Properties predicted by machine learning for real and hypothetical materials (not calculations):

We ran ML-r²SCAN on Ca7Zn2InSi3Ni5 (space group C2) and found that its plasma frequency is 2.7 eV.
We ran ML-r²SCAN on CaNi3Sn2 (space group P63/mmc) and found that its plasma frequency is 4.6 eV.
When the lanthanum rhodium germanide LaRhGe (space group Pnma) is calculated with ML-r²SCAN, the plasma frequency is 2.6 eV.
When Y3Au8Al3 (space group C2/m) is calculated with ML-r²SCAN, the plasma frequency is 3.9 eV.
We ran ML-r²SCAN on the yttrium zirconium ruthenium silicide YZrRu₄Si₄ (space group P4/mmm) and found that its plasma frequency is 4.5 eV.
We ran ML-r²SCAN on the lanthanum yttrium zirconium oxide LaY₂ZrO (space group P4/mmm) and found that its plasma frequency is 3.1 eV.
When TaMoCN (space group P3m1) is calculated with ML-r²SCAN, the plasma frequency is 1.9 eV.
When V4RhSi3 (space group I4/mcm) is calculated with ML-r²SCAN, the plasma frequency is 1.9 eV.
We ran ML-r²SCAN+rVV10 on AsAu₂PZr (space group P3m1) and found that its plasma frequency is 2.0 eV.
We ran ML-r²SCAN on intermetallic Hf₂CuMg₃ (space group Pmm2) and found that its plasma frequency is 3.8 eV.
We ran ML-r²SCAN on the cerium thorium tin nitride CeTh₇Sn₄N₈ (space group P2/m) and found that its r2SCAN plasma frequency is 2.7 eV.
When Nb₄Ni₃RhZn₃Zr (space group P4̄m2) is calculated with ML-r²SCAN, the plasma frequency is 2.9 eV.
We ran ML-r²SCAN on intermetallic ScPdIn₅ (space group P4/mmm) and found that its plasma frequency is 5.3 eV.
When the yttrium zinc carbide Y₅Zn₃C (space group P6₃/mcm) is calculated with ML-r²SCAN, the plasma frequency is 1.9 eV.
When AsSe₅Zr₄ (space group C2/m) is calculated with ML-r²SCAN, the plasma frequency is 2.8 eV.
When La2AgGaN (space group P21/m) is calculated with ML-r²SCAN+rVV10, the plasma frequency is 2.7 eV.
When AuInLa₄Rh₂Ti (space group Amm2) is calculated with ML-r²SCAN, the plasma frequency is 2.3 eV.
We ran ML-r²SCAN on intermetallic YSc₂Cu₉ (space group R3̄m) and found that its plasma frequency is 4.1 eV.
When intermetallic ZrZn₂₂ (space group Fd3̄m) is calculated with ML-r²SCAN, the plasma frequency is 3.9 eV.
We ran ML-r²SCAN on Mn6Ge2P (space group P-62m) and found that its plasma frequency is 3.1 eV.
We ran ML-r²SCAN on intermetallic Lu₂Sc₂Al₃Cu (space group R3̄m) and found that its plasma frequency is 3.1 eV.
We ran ML-r²SCAN on intermetallic Mg₂MnPd₆Au (space group P6̄) and found that its plasma frequency is 4.1 eV.
We ran ML-r²SCAN on intermetallic Zn₆Ni₆Ag₈Ir₁₃ (space group P3m1) and found that its plasma frequency is 3.9 eV.
We ran ML-r²SCAN, from the Fermi surface on intermetallic Sc₂Cu₂Ag (space group P4/mbm) and found that its mean free-carrier plasma frequency ωpl is 4.0 eV.
We ran ML-r²SCAN on YbAl3GdO7 (space group Cmm2) and found that its plasma frequency is 0.7 eV.
When the ruthenium copper antimonide RuCuSb₂ (space group Cmcm) is calculated with ML-r²SCAN, the plasma frequency is 3.5 eV.
We ran ML-r²SCAN on Sc2Nb6Al (space group P-3m1) and found that its plasma frequency is 3.4 eV.
We ran ML-r²SCAN+rVV10, from the Fermi surface on AgAs₈Pd₃Rb₂₀ (space group P6₃/mmc) and found that its mean free-carrier plasma frequency ωpl is 0.7 eV.
When the platinum telluride Pt₃Te₂₂ (space group Cm) is calculated with ML-r²SCAN, the plasma frequency is 2.1 eV.
When La6CoAs3P2Se9 (space group I4/mmm) is calculated with ML-r²SCAN, the plasma frequency is 3.5 eV.
We ran ML-r²SCAN on Zn3Si9Pd8Se4 (space group C2/m) and found that its plasma frequency is 2.8 eV.
We ran ML-r²SCAN on the scandium nickel germanide ScNi₃Ge₂ (space group Pnma) and found that its plasma frequency is 2.7 eV.